Predictions of a model fitted to DFT for possibly hypothetical materials (not first-principles results).

TiSeO₃ (Pnma, no. 62) by ML-r2SCAN meta-GGA => hydrostatic bulk modulus 106 GPa
Na₂Ni₂Sn (Pm, no. 6) by ML-r2SCAN meta-GGA => hydrostatic bulk modulus 41 GPa
LiCr2Te4 (Fd-3m) by ML-r2SCAN+rVV10 => hydrostatic bulk modulus 49 GPa
MnGa₆Au (P2/m, no. 10) by ML-r2SCAN meta-GGA => hydrostatic bulk modulus 69 GPa
Hf₂CCo (R3̄m, no. 166) by ML-r2SCAN meta-GGA => hydrostatic bulk modulus 168 GPa
Sr₄ScSe₅ (I4/m, no. 87) by ML-r2SCAN+rVV10 => hydrostatic bulk modulus 52 GPa
Ca₃Sc₄Cu₄ (Immm, no. 71) by ML-r2SCAN meta-GGA => hydrostatic bulk modulus 50 GPa
KHTeOF₄ (P2₁, no. 4) by ML-r2SCAN meta-GGA => hydrostatic bulk modulus 19 GPa